Values estimated by a neural network for possibly hypothetical materials:

P6<sub>3</sub>/mmc Nb<sub>4</sub>AlC<sub>3</sub>(0001) on Pmc2<sub>1</sub> AlGaN<sub>2</sub>(010) [wurtzite (10-10)]; ML-r²SCAN+rVV10 with HSE06 band edges (remark: this method failed a lab check); n-type Schottky barrier height 1.8 eV
La<sub>2</sub>W<sub>3</sub>O<sub>12</sub> (space group C2/c); ML-r²SCAN+U; effective mass of electrons 3 mₑ
Ba<sub>8</sub>AuZn<sub>2</sub> (space group C2/m); ML-r2SCAN meta-GGA; compression modulus 12 GPa
amorphous Ta<sub>0.48</sub>Nb<sub>0.43</sub>Ba<sub>0.09</sub>O<sub>2.365</sub>; ML-r²SCAN with HSE06's shift (remark: a learned potential made the glass; this method failed a lab check); predicted Tauc gap energy E<sub>T</sub> 4.3 eV
amorphous Ge<sub>28</sub>Se<sub>9</sub>Si<sub>11</sub>Te<sub>52</sub>; ML-r²SCAN+rVV10 (remark: a learned potential made the glass); density ρ 4.9 g/cc
GeWO4 (space group C2/m), W vacancy, in the growth that favours it most; ML-r²SCAN with HSE06 band edges (remark: further charges may be stable); formation energy (E<sub>F</sub> = E<sub>g</sub>/2) 3.2 eV
Ba<sub>4</sub>IrO<sub>6</sub>(O<sub>2</sub>) (space group P3<sub>1</sub>21), (01-12)-oriented surface, from the bulk band edges; ML-r2SCAN meta-GGA; ionization potential (IP) 3.7 eV
amorphous As42La34Al24 oxide; an ML model of a learned potential; density ρ 4.6 g/cc
LaCuSnS3 (space group Ama2); ML-r2SCAN meta-GGA; compression modulus 46 GPa
Ra2Nb2V2Pd3O16 (space group P4/nmm); ML-r2SCAN meta-GGA; predicted bandgap energy 0.1 eV
Ta2Co on GaN(000-1); ML-r²SCAN with HSE06 band edges (remark: this method failed a lab check); n-type Schottky barrier height 0.8 eV
SrZnP<sub>3</sub>O<sub>2</sub>N<sub>5</sub> (space group P2<sub>1</sub>/c), nitrogen vacancy; ML-r²SCAN with HSE06 band edges (remark: further charges may be stable); transition level ε(+1/0) measured from the VBM 2.8 eV